# Machine-learning estimates

Ca₂Rh₃ [Cmce] by ML-r²SCAN => shear modulus 39 GPa